Surrogate-model predictions

Crystal & Symmetry & Case & Method & Result \\
\hline
polar orthorhombic HfO2 & - & Ni atom at an interstitial site in the +3 charge state & surrogate r2SCAN & migration energy 2.61 eV \\
InGaAs2 & - & Se interstitial, q = -2, ordered zinc-blende & ML-predicted r2SCAN & activation energy for migration 0.82 eV \\
monoclinic ZrO2 & - & vacancy-assisted Fe on Zr sites (with V_Zr) in charge state -3 & estimated r2SCAN & rate-limiting migration barrier 2.71 eV \\
SiC & F-43m & Y_Si + V_Si complex with charge +1, 3C & surrogate r2SCAN & activation energy for migration 6.04 eV \\
HfSiO4 & I41/amd & migration of interstitial argon, zircon-type, charge 0 & estimated HSE06 & kinetic barrier to long-range diffusion 0.16 eV \\
WS2 & - & P in interstitial configuration in the +1 charge state, bulk 2H & ML-estimated HSE06 & activation energy for migration 0.88 eV \\
GeO2 & - & As_int in the +3 charge state, rutile & ML-estimated r2SCAN & energy barrier for diffusion (excluding formation) 1.81 eV \\
InP & - & diffusing Al interstitials, q = +1, zinc-blende & estimated r2SCAN & migration enthalpy 1.2 eV \\
GaP & - & Sb on interstitial sites in the -1 charge state, zinc-blende & ML-estimated HSE06 & rate-limiting migration barrier 1.04 eV \\